Estimates for ideal, clean interfaces

* Fm-3m MgSe(100)/P-43m Cu₃TaSe₄(100) stack: ML-r2SCAN+rVV10 work of separation 0.84 J/m²
* Pm-3m YbIn(111)/Fd-3m C(110) stack: ML-r2SCAN+rVV10 (remark: this method failed a lab check: work of separation) work of separation 2.75 J/m²
* Fd-3m C(100)/R-3m BaNiF₆(10-10) stack: ML-r2SCAN+rVV10 work of separation 0.9 J/m²
* Fm-3m LaSe(100)/R-3m Bi₂Se₃(0001) stack: ML-r2SCAN+rVV10 (remark: this method failed a lab check: work of separation) work of separation 0.94 J/m²
* Ir(111)/Li₂O(110) stack: ML-r2SCAN+rVV10 (remark: this method failed a lab check: a work of adhesion's change between two substrates) work of separation 1.46 J/m²
* Sb(0001)/O-terminated PdCoO₂(0001) stack: ML-r2SCAN+rVV10 (remark: this method has passed no lab check, and failed one on pairs that react) work of separation 1.47 J/m²
* P6₃/mmc NiAs(10-10)/P4₂/mnm RuIn₃(101) stack: ML-r2SCAN+rVV10 (remark: this method failed a lab check: work of separation) work of separation 1.92 J/m²
* Fm-3m Al(111)/R-3m TlSbTe₂(0001) stack: ML-r2SCAN+rVV10 (remark: this method failed a lab check: work of separation) work of separation 0.37 J/m²